# Estimates from a network trained on simulations for known or invented materials

[ML-r2SCAN+rVV10 with HSE06 band edges] CuBS2(103) (I-42d)/molybdenum disulfide (0001) (R3m) heterostructure: band offset VBM(CuBS2) − VBM(MoS2) = -0.10 eV
[ML-r2SCAN+rVV10 with HSE06 band edges] zirconia(110) (Pca21)/bismuth oxyiodide (001) (P4/nmm) heterostructure: band offset VBM(ZrO2) − VBM(BiOI) = 0.19 eV
[ML-r2SCAN+rVV10 with HSE06 band edges] Ca3Ti2O7(100) (Cmc21)/lutetium oxide (110) (Ia-3) heterostructure: band offset VBM(Ca3Ti2O7) − VBM(Lu2O3) = -0.04 eV
[ML-r2SCAN+rVV10 with HSE06 band edges] aluminum arsenide (110) (F-43m)/magnesium bismuthate (110) (P42/mnm) heterostructure: band offset VBM(AlAs) − VBM(Bi2MgO6) = 1.23 eV